Rough figures, taken from calculations and perturbed at random.

In the approximate DFT-HSE06 description of C on O's site next to Y on Hf's site in monoclinic HfO2 (P21/c) (remark: C_O–Y_Hf(+5) has rearranged away from the named sites; C_O–Y_Hf(+5) may not be converged), the (3+/5+) charge transition level below the CBM is 3.87 eV.
The approximate HSE06+SOC functional places the conduction-band offset (Al0.5Ga0.5As0.75P0.25 minus GaAs0.875P0.125) for the junction between GaAsP (12.5% P) and Al0.5Ga0.5As0.75P0.25 on a (001) GaAs substrate at -0.1 eV.
For reference, the approximate PBE0 association energy (isolated defects minus complex) for (N(O)–H(i))× formed from N(O)′ + H(i)• for the H–N complex (H(i)–N(O)) in bixbyite diindium trioxide is about 0.92 eV.
Evaluating the shift of the VBO and CBO (In0.5Al0.5As − In0.5Ga0.5As) for N_As at the In0.5Al0.5As/In0.5Ga0.5As(001) interface (1.44×10¹⁴ per cm²) with approximate DFT-HSE06 gives about 0.0 eV.
In approximate DFT-r2SCAN, the migration barrier height along [0 0 1] associated with P(i) diffusion in zircon-type hafnium(IV) silicate (5+ charge state) (remark: r2SCAN's barrier changed by -0.31 eV from the smaller supercell to the larger, so it may not be converged in the cell's size; In r2SCAN a form with the displaced host atom further from the guest, or the host further rearranged, lies up to 0.6 eV below the lowest compact form) is 1.04 eV.
With exchange and correlation described by approximate DFT-r2SCAN, the grain boundary segregation free energy for Pd alloyed with Ba (T = 850 K) is -1.34 eV.
Method: approximate r²SCAN with HSE06 band edges; property: EF − Ev at the interface; structure: crystalline HfNbC2 on amorphous Al2O3 with 2 O/nm² between them (remark: a learned potential made the glass; doubtful); value: about 2.50 eV.
Using approximate DFT-r2SCAN, we find that the energy of segregation to the interface from within In0.5Al0.5P for S in place of P at the interface of In0.5Al0.5P on In0.5Ga0.5P(001) (0.78×10¹⁴ per cm²) is 0.01 eV.
In the case of the junction between AlGaSb (68.75% Al) and AlSb on a (001) InAs substrate, the conduction-band offset (AlSb minus Al0.6875Ga0.3125Sb) from approximate HSE06+SOC is -0.19 eV.
